Properties predicted by machine learning for materials that may not exist (not first-principles results)

With ML-r2SCAN+rVV10, we obtain for SiCuSn (space group Pmma) an electronic density of states N(EF) with SO coupling of 0.250 per eV per atom.
Calculations on palladium platinum silicide (Pd2Pt3Si4) (space group Cmce) with ML-r2SCAN yield an electronic density of states N(EF) with SO coupling of 0.249 per eV per atom.